The following values are all machine-learning estimates of the named functional's results, rather than calculations or measurements. Some random noise has been added.

Density functional theory with surrogate HSE06 puts the binding energy (positive if they attract) (between neutral defects) for the Zr–Cd complex (Zrᵢ–Cd_Ga) in zinc-blende GaSb at about 1.0 eV.
Here the interface segregation energy for the scandium interstitial at the interface that Si (111) forms with PdH (remark: an idealized interface) is given by surrogate r2SCAN as -3.48 eV.
Going by surrogate HSE06, the binding energy (neutral pair from neutral constituents, positive = bound) for the Ni–Sb complex (Ni_i–Sb_Si) in zinc-blende SiGe (F-43m, #216, an ordered alloy) should be 0.48 eV.
This section concerns the vacancy-B pair (V(O)–B(Hf)) in orthorhombic HfO₂ (Pca2₁, orthorhombic), whose binding energy (isolated defects minus complex) for neutral defects in surrogate HSE06 is 3.7 eV.
In this work, the complex binding energy (positive if bound) for neutral defects for a defect pair of a substitutional Y impurity and an interstitial S atom in Ge at the surrogate HSE06 level is 2.22 eV.
As for a single chromium interstitial at the interface between Sb and Si (001) (remark: an idealized interface), the energy of segregation (dopant at the optimal interface site minus dopant in the semiconductor) with surrogate r2SCAN comes out at -0.57 eV.
Method: surrogate r²SCAN+rVV10; property: relaxed work of separation (cost per unit area of detaching the film, with the impurity on the more favourable face); structure: the Au (001)/MoB₂ (10-14) interface with sulfur at a coverage of 2/3 ML (remark: this method has passed no lab check, and failed one on pairs that react); value: 0.5 J/m^2.
When a vacancy of Se next to Si on Se's site in zinc-blende ZnSe (F-43m) is treated with surrogate HSE06, the E_b for neutral defects (isolated defects minus complex) is 2.63 eV.
For the binding energy E_b (neutral defects, isolated defects minus complex) for Pt on Ge's site next to W on Ge's site in diamond-cubic Ge (Fd-3m), the surrogate HSE06 value is about 0.84 eV.
Next is a copper–oxygen divacancy in cubic cuprous oxide (Pn-3m), where surrogate HSE06 puts the pairing energy for neutral defects (isolated defects minus complex) at 1.6 eV.
